Rough figures, taken from calculations and perturbed at random

wurtzite GaN, As substituting for N and substitutional Cd on the Ga site side by side; approximate HSE06 (remark: As_N–Cd_Ga(+3) can rearrange into a lower defect; As_N–Cd_Ga can rearrange into a lower defect); complex binding energy for total charge +3 1.85 eV
Hf0.5Zr0.5O2 in hafnia's polar orthorhombic form, with Hf and Zr in alternate (001) planes, La_Hf substitution next to Y on the Zr site; approximate HSE06 (remark: the host may rearrange around La_Hf–Y_Zr(+2); the host may rearrange around La_Hf(+2); the host may rearrange around Y_Zr(+1)); complex binding energy with E_F at the host's own trapped hole's level 0.85 eV
monoclinic HfO2, W_Hf-O_i complex; approximate HSE06 (remark: W_Hf–O_i(+2) is lower with its parts further apart); transition level above valence band (+2/0) 1.57 eV
θ-Al2O3, interstitial H atoms in the +1 charge state; approximate r2SCAN; migration barrier (along [0 1 0]) 0.99 eV
SiC, Zr atom at an interstitial site [+4], 3C; approximate HSE06 (remark: In r2SCAN a form with the displaced host atom further from the guest, or the host further rearranged, lies up to 0.5 eV below the lowest compact form); migration barrier (in all three dimensions) 2.71 eV